Estimates for ideal, clean interfaces

Q: What does ML-predicted r²SCAN+rVV10 give for CuI (110) [F-43m] with a KSmS2 (10-14) [R-3m] overlayer?
A: The work of separation is 0.6 J/m².

Q: What does ML-predicted r²SCAN+rVV10 give for AlGaN2 (100) [Pmc21] [wurtzite (11-20)] with a TiAl (101) [P4/mmm] overlayer (remark: this method failed a lab check: work of separation)?
A: The work of separation is 2.7 J/m².

Q: What does ML-predicted r²SCAN+rVV10 give for Sr2SnS4 (100) [Ama2] with a MnSb (10-10) [P63/mmc] overlayer (remark: this method failed a lab check: work of separation)?
A: The work of separation is 0.6 J/m².

Q: What does ML-predicted r²SCAN+rVV10 give for I41/a CaMoO4(001) on P2/c InTaO4(110)?
A: The work of separation is 0.9 J/m².